A fitted model's guesses for known or invented materials (not calculations)

According to ML-r2SCAN+rVV10, 1L PbI2 contacted by TaN(100) has an unrelaxed work of adhesion of 1.7 J/m^2.
According to ML-r2SCAN+rVV10, 1L InSe contacted by HfTe2 has an unrelaxed work of adhesion of 0.3 J/m^2.
According to ML-r2SCAN+rVV10, 1L WSSe (Se side down) contacted by Pd(110) has an unrelaxed work of adhesion of 1.3 J/m^2.
According to ML-r2SCAN+rVV10, monolayer α-In2Se3 (tetrahedral In down) on Ag(100) has an unrelaxed work of adhesion of 0.6 J/m^2.